Q: What does ML-r²SCAN give for NiTi<sub>2</sub>Au [R-3m]?
A: The electronic density of states N(E<sub>F</sub>) with SO coupling is 0.79 per eV per atom.

Q: What does ML-r²SCAN give for Ir<sub>2</sub>AuZn<sub>8</sub> [Cmmm]?
A: The electronic density of states N(E<sub>F</sub>) with SO coupling is 0.307 per eV per atom.

Q: What does ML-r²SCAN give for YCdRu<sub>3</sub>Au<sub>3</sub> [F-43m]?
A: The electronic density of states N(E<sub>F</sub>) with SO coupling is 0.564 per eV per atom.

Q: What does ML-r²SCAN give for MgCu2BiPt2 [Imm2]?
A: The electronic density of states N(E<sub>F</sub>) with SO coupling is 0.344 per eV per atom.

Q: What does ML-r²SCAN give for Mg<sub>3</sub>Ni<sub>12</sub>Pt [P4/mmm]?
A: The electronic density of states N(E<sub>F</sub>) with SO coupling is 0.82 per eV per atom.

Q: What does ML-r²SCAN give for Ba<sub>4</sub>PtPd [P4/mmm]?
A: The electronic density of states N(E<sub>F</sub>) with SO coupling is 0.288 per eV per atom.

Q: What does ML-r2SCAN+rVV10 give for Nd<sub>5</sub>ErAm<sub>4</sub>Bi<sub>4</sub>Te<sub>6</sub> [R-3m]?
A: The electronic density of states N(E<sub>F</sub>) with SO coupling is 0.545 per eV per atom.

Task: estimate the ML-r²SCAN result for Sc<sub>3</sub>PTe<sub>2</sub> [C2/m].
Answer: electronic density of states N(E<sub>F</sub>) with SO coupling 0.529 per eV per atom